# Neural-network predictions for real and hypothetical materials

At the ML-DFT-r2SCAN level, Mn in the Al matrix (T = 800 K) shows a ΔG_seg at grain boundaries of -0.1 eV. At the ML-DFT-HSE06 level, SrNO3F·2H2O (No. 2) shows an optical dielectric constant of 2.2.